Estimates, from a fitted model

For each compound: ML-estimated polycrystalline bulk modulus [GPa]; ML-estimated volume per atom V₀ [Å³/atom]; ML-estimated melting point [K]; ML-estimated Debye temperature [K]
CaCrO$_2$ = 119 12.1 2100 524
Eu$_3$Ga$_4$Cu$_4$ = 57 20 1100 234
Mg$_{0.98}$Al$_{0.02}$O$_2$Ag$_2$ = 110 13.2 1400 281
SrCoS2 = 56 21 1600 291
ZnCl$_2$O$_6$ = 20.9 14.3 470 272
InAsO$_4$ = 88 12.8 1500 395
LaSeI = 35.2 34 1500 173
TlSn$_2$F$_5$ = 16.9 19.3 580 165